Learned estimates of DFT results for known or invented materials

YPd<sub>2</sub>Ag (space group P4/mmm), neutral vacancy on the Ag sublattice, Ag-rich; ML-DFT-r2SCAN; defect formation energy 0.94 eV
Al2In2N (space group R-3m), neutral In vacancy, In-rich; ML-DFT-r2SCAN; defect formation energy 0.67 eV
YGa<sub>12</sub>Al<sub>3</sub>N<sub>16</sub> (space group Pca2<sub>1</sub>), neutral vacancy on the N sublattice, N-rich; ML-DFT-r2SCAN; defect formation energy 3.45 eV
Mn4Ga3Zn2 (space group P4/mmm), neutral Zn vacancy, Zn-rich; ML-DFT-r2SCAN; defect formation energy 0.92 eV
Ag<sub>8</sub>SeS<sub>2</sub> (space group C2/m), neutral vacancy on the S sublattice, S-rich; ML-r²SCAN+rVV10; defect formation energy 1.47 eV
SrZr<sub>4</sub> (space group I4/mmm), neutral vacancy on the Zr sublattice, Zr-rich; ML-DFT-r2SCAN; defect formation energy 1.67 eV
Co(SeO<sub>3</sub>)F (space group P2<sub>1</sub>/m), neutral vacancy on the Se sublattice, Se-rich; ML-DFT-r2SCAN; defect formation energy 4.98 eV
Sr<sub>3</sub>Cu<sub>2</sub>O<sub>4</sub> (space group C2/m), neutral vacancy on the O sublattice, O-rich; ML-DFT-r2SCAN; defect formation energy 4.60 eV
Pd<sub>4</sub>Pt<sub>2</sub>Bi (space group C2/m), neutral vacancy on the Pd sublattice, Pd-rich; ML-DFT-r2SCAN; defect formation energy 0.46 eV
NaTeO4 (space group P2/c), neutral O vacancy, O-rich; ML-r²SCAN+U; defect formation energy 0.60 eV
Eu<sub>3</sub>SbN (space group Pm-3m), neutral vacancy on the N sublattice, N-rich; ML-DFT-r2SCAN; defect formation energy 2.36 eV
ordered MgTe<sub>0.125</sub>Se<sub>0.875</sub> (space group F-43m), neutral vacancy on the Te sublattice, Te-rich; ML-DFT-r2SCAN; defect formation energy 3.92 eV
Ag2ZnSnTe4 (space group I-42m), neutral Zn vacancy, Zn-rich; ML-r²SCAN+rVV10; defect formation energy 1.49 eV
Ti<sub>15</sub>Pb<sub>10</sub>S<sub>16</sub>O<sub>24</sub> (space group R-3), neutral vacancy on the O sublattice, O-rich; ML-DFT-r2SCAN; defect formation energy 5.27 eV
K2CeCuGaSi3 (space group Pmn21), neutral Cu vacancy, Cu-rich; ML-DFT-r2SCAN; defect formation energy 1.19 eV
NiScAlS<sub>4</sub> (space group P2<sub>1</sub>/m), neutral vacancy on the Ni sublattice, Ni-rich; ML-r²SCAN+rVV10; defect formation energy 1.73 eV